Output of a DFT surrogate for possibly hypothetical materials (not first-principles results):

Task: estimate the ML-HSE06 result for Ho3CuSnS7 (space group P63).
Answer: electronic contribution to the dielectric constant 6.57

Task: estimate the ML-r²SCAN on a learned potential's paths result for chromium interstitial migration in CrMnSi4 (chromium manganese silicide) (space group C222, no. 21) (path: the easiest).
Answer: diffusion barrier 0.95 eV

Task: estimate the ML model of the study of a defect (r²SCAN+rVV10, against HSE06's band edges) result for fluorine substituting for tellurium in Li2Te (dilithium telluride) (space group Pnma, no. 62) (remark: further charges may be stable).
Answer: defect formation energy E_f (EF at midgap, most favorable chemical potentials) 1.21 eV

Task: estimate the ML-r²SCAN+U result for LuSc2Cr3O9 (space group Pnma).
Answer: electron effective mass 3.4 m_0

Task: estimate the ML-r2SCAN result for SbTa on a-HfO2 (remark: a learned potential made the glass; this method failed a lab check).
Answer: effective metal work function 4.56 eV

Task: estimate the ML-r2SCAN result for an isolated Zr solute atom in Au (gold).
Answer: dissolution energy from the elemental solute -1.84 eV

Task: estimate the ML-HSE06 on a learned potential's paths result for copper interstitial migration in Li3CaCuS3 (lithium calcium copper sulfide) (space group R3m, no. 160) (ion charge: 2, path: the easiest).
Answer: diffusion barrier 0.23 eV

Task: estimate the ML-HSE06 with spin–orbit coupling result for the junction between Si0.125Ge0.75Sn0.125 and GaAsP (P fraction 0.1875), strained to Ge (001) (remark: this method failed a lab check).
Answer: conduction band lineup (GaAs0.8125P0.1875 measured from Si0.125Ge0.75Sn0.125) 0.08 eV

Task: estimate the ML-r2SCAN result for a (100) slab of MnNi4 intermetallic (space group Cmmm, no. 65).
Answer: electron work function 4.54 eV

Task: estimate the ML-r2SCAN result for a (101) slab of Ni2PtGe (nickel platinum germanide) (space group P4/mmm, no. 123).
Answer: surface energy σ 1.77 J/m2

Q: What does ML-r2SCAN give for Si3B3O9N (space group Pna21)?
A: The mh* is 11.5 m_0.

Q: What does ML-r²SCAN, quasi-harmonic to first order give for AmBi6Ir6S16 (americium bismuth iridium sulfide) (space group R3m, no. 160)?
A: The average linear CTE at room temperature (r2SCAN) is 8.6 ppm/K.

Q: What does ML-r²SCAN+rVV10 give for Bi8CdGe7Se20 (space group P3m1, no. 156)?
A: The estimated Eg is 0.72 eV.

Task: estimate the ML-r²SCAN+U and HSE06 result for NaLaCoWO6 (space group P21, no. 4).
Answer: ε(0) 19.8

Task: estimate the ML-r²SCAN with HSE06 band edges result for thulium substituting for barium in Ba2GaNbO6 (barium gallium niobium oxide) (space group Fm-3m, no. 225) (remark: further charges may be stable; 4f levels left out).
Answer: (1+/0) CTL above the VBM 4.01 eV

Q: What does ML-r2SCAN give for non-crystalline 61.2HfO2–29.5SiO2–9.3Al2O3 (mol%) (remark: a learned potential made the glass)?
A: The static relative permittivity εr is 12.0.

Task: estimate the ML-DD-RSH-CAM result for an iodine vacancy in Ca2FI3 (space group R-3m, no. 166) (remark: further charges may be stable).
Answer: (0/1−) CTL above the VBM 4.97 eV

Q: What does ML-r²SCAN+rVV10 with HSE06 band edges give for Pnma LaBO3(011) on P42/mnm TiO2(101)?
A: The valence band lineup (LaBO3 measured from TiO2) is 0.11 eV.

Q: What does ML-HSE06 with spin–orbit coupling give for the junction between SiGe (Ge fraction 0.9375) and SiGe (Ge fraction 0.125), strained to Si (001) (remark: this method failed a lab check)?
A: The conduction band lineup (Si0.875Ge0.125 measured from Si0.0625Ge0.9375) is -0.32 eV.

Q: What does ML-r2SCAN give for the (031) surface of Pt2TiB2 (space group Pnnm)?
A: The electron work function is 4.80 eV.

Q: What does ML-r²SCAN+rVV10 with HSE06 band edges give for triclinic Te3SeO8 (001) covered by orthorhombic Sc2Te3 (001)?
A: The valence band lineup (Sc2Te3 measured from Te3SeO8) is 3.11 eV.

Q: What does ML-r²SCAN+rVV10 give for AgCuI2Br6 (space group P-1, no. 2)?
A: The estimated Eg is 0.23 eV.

Task: estimate the ML-HSE06 result for the (001) surface of Mn3Se2S4 (space group Pbca) (from the bulk band edges).
Answer: valence band maximum below the vacuum level 5.72 eV

Task: estimate the ML-HSE06 result for non-crystalline 50.4Al2O3–33.1MgO–16.5SiO2 (mol%) (remark: a learned potential made the glass).
Answer: estimated bandgap with tail states 5.09 eV